{"compound": "cubic Cd10 Cs2 S4 Se7", "space_group": "No. 216", "system": "neutral V_Se, Se-rich", "method": "ML-DFT (r2SCAN)", "E_f [eV]": 2.63}
{"compound": "tetragonal Cd16 Ga2 S3 Se16", "space_group": "No. 82", "system": "at 300 K", "method": "ML-DFT (r2SCAN)", "isotopically pure lattice thermal conductivity [W/m·K]": 3.5}
{"compound": "Sm6WO12", "space_group": "R-3", "method": "ML-DFT (r2SCAN)", "modulus of rigidity [GPa]": 69}
{"compound": "glassy Si0.8Al0.2O1.051N0.566", "method": "ML-hybrid DFT (HSE06)", "remark": "a learned potential made the glass", "predicted energy gap including band tails [eV]": 4.74}
{"compound": "AgMg(110) on La2SiO5(−101) (X1 oxyorthosilicate structure)", "method": "ML-r²SCAN+rVV10", "remark": "this method failed a lab check", "interfacial cleavage energy [J/m2]": 0.95}
{"compound": "orthorhombic F1 Te1 Y1", "space_group": "No. 63", "system": "at 300 K", "method": "ML-DFT (r2SCAN)", "isotopically pure lattice thermal conductivity [W/m·K]": 4.1}
{"compound": "(001)-oriented orthorhombic B8 Br1 Pt1 Rh7 surface", "space_group": "No. 59", "method": "an ML model of the study of adsorption in HSE06+D4 (starting from r²SCAN's structures)", "ΔE_ads of S (HSE06-D4) [eV]": -0.36}
{"compound": "2L-MgCl2", "method": "ML-r²SCAN+rVV10", "remark": "this method failed a lab check", "reversible work of separation per unit interface area [J/m2]": 0.168}
{"compound": "Co3Nb gate on a-Al2O3", "method": "ML-DFT (r2SCAN)", "remark": "a learned potential made the glass; this method failed a lab check", "gate electrode EWF [eV]": 4.19}
{"compound": "tetragonal In1 Mo4 O18 Sc1 Zn3", "space_group": "No. 119", "method": "ML-DFT (r2SCAN)", "modulus of rigidity [GPa]": 38.8}
{"compound": "(001)-oriented tetragonal As2 Mg2 O2 Zn3 surface", "space_group": "No. 139", "system": "from the bulk band edges", "method": "ML-hybrid DFT (HSE06)", "ionization potential [eV]": 4.45}
{"compound": "(10-10)-oriented hexagonal Ga4 Ge2 Mg3 surface", "space_group": "No. 189", "method": "ML-DFT (r2SCAN)", "surface energy σ [J/m2]": 0.61}
{"compound": "single-layer MoTe2/Mo (100) interface", "method": "ML-r²SCAN+rVV10 with HSE06 band edges", "remark": "this method failed a lab check", "Schottky barrier to the conduction band [eV]": 0.68}
{"compound": "SnSi2N4", "space_group": "Cmm2", "method": "ML-DFT (r2SCAN)", "hole effective mass m_h* [m_0]": 1.54}
{"compound": "(001)-oriented orthorhombic Al1 Mo1 Nb1 surface", "space_group": "No. 63", "method": "ML-DFT (PBEsol)", "work function Φ [eV]": 4.47}
{"compound": "Te impurity in Ir at T = 850 K", "method": "ML-DFT (r2SCAN)", "ΔG_seg at grain boundaries [eV]": -1.30}